Estimated by a model fitted to DFT

ML-estimated r2SCAN+rVV10 gives Cu3Al(021)/Ge(111) (remark: this method failed a lab check: work of separation) a work of separation (WoS) of 2.07 J m⁻².
ML-estimated r2SCAN+rVV10 predicts that TiC(100)/TbHg(110) has a work of separation (WoS) of 2.39 J m⁻².
ML-estimated r2SCAN+rVV10 predicts that NbB2(10-11)/Co2Si(001) has a work of separation (WoS) of 3.83 J m⁻².
ML-estimated r2SCAN+rVV10 predicts that tetragonal MoO2(001)/Ir2P(100) has a work of separation (WoS) of 2.51 J m⁻².
ML-estimated r2SCAN+rVV10 gives Fm-3m Co(110) on R-3c Ga2O3(01-12) (remark: this method failed a lab check: work of separation) a work of separation (WoS) of 1.8 J m⁻².
ML-estimated r2SCAN+rVV10 gives Ru(0001) in contact with WB(112) (remark: this method has passed no lab check, and failed one on pairs that react) an interfacial cleavage energy of 4.77 J m⁻².
ML-estimated r2SCAN+rVV10 predicts that ZrGe2(001)/TbMg(100) has a work of separation (WoS) of 2.54 J m⁻².
ML-estimated r2SCAN+rVV10 predicts that P-421c Pd4S(100) on Pnma TcP3(100) (remark: this method failed a lab check: work of separation) has a work of separation (WoS) of 3.19 J m⁻².
ML-estimated r2SCAN+rVV10 predicts that LuMg(110)/InF3(01-12) (remark: this method failed a lab check: work of separation) has a work of separation (WoS) of 4.09 J m⁻².
ML-estimated r2SCAN+rVV10 gives Pd3Sn(111)/Na(100) a work of separation (WoS) of 1.35 J m⁻².
ML-estimated r2SCAN+rVV10 gives Fdd2 Y3Ge5(001) on R-3m Al4C3(0001) (remark: this method failed a lab check: work of separation) a work of separation (WoS) of 0.93 J m⁻².
ML-estimated r2SCAN+rVV10 predicts that MgB2(10-10)/CsAu(110) (remark: this method failed a lab check: work of separation) has a work of separation (WoS) of 1.24 J m⁻².
ML-estimated r2SCAN+rVV10 predicts that Fd-3m YRh2(111) on Fm-3m TaN(100) has a work of separation (WoS) of 2.41 J m⁻².
ML-estimated r2SCAN+rVV10 predicts that Rb2TeCl6(111)/Mg3Nb6O11(0001) has a work of separation (WoS) of 1.1 J m⁻².
ML-estimated r2SCAN+rVV10 gives Bi4Si3O12(110)/Na2Te(110) a work of separation (WoS) of 0.79 J m⁻².
ML-estimated r2SCAN+rVV10 predicts that AgMg(110) in contact with MoB2(01−12) (remark: this method has passed no lab check, and failed one on pairs that react) has an interfacial cleavage energy of 2.51 J m⁻².
ML-estimated r2SCAN+rVV10 gives V3Sb(100)/Pt(100) a work of separation (WoS) of 5.29 J m⁻².
ML-estimated r2SCAN+rVV10 gives I4/mmm Ca2ZnN2(001) on F-43m BeTe(100) a work of separation (WoS) of 1.59 J m⁻².
ML-estimated r2SCAN+rVV10 predicts that Sb2Te3(0001)/ZnTe(111)A has a work of separation (WoS) of 0.35 J m⁻².
ML-estimated r2SCAN+rVV10 gives MgAg(111)/trigonal La2O3(01-11) (remark: this method failed a lab check: work of separation) a work of separation (WoS) of 1.07 J m⁻².
ML-estimated r2SCAN+rVV10 gives SmRh(110)/Li2ZrF6(10-10) (remark: this method failed a lab check: work of separation) a work of separation (WoS) of 0.83 J m⁻².
ML-estimated r2SCAN+rVV10 gives monoclinic MoO2(10-1)/Ba2ZrO4(110) (remark: this method failed a lab check: work of separation) a work of separation (WoS) of 1.56 J m⁻².
ML-estimated r2SCAN+rVV10 predicts that Ru(0001) in contact with B2O3(01−11) (remark: this method failed a lab check: a work of adhesion's change between two substrates) has an interfacial cleavage energy of 0.55 J m⁻².
ML-estimated r2SCAN+rVV10 gives Hf5Si3(10-10)/Hf(0001) a work of separation (WoS) of 4.06 J m⁻².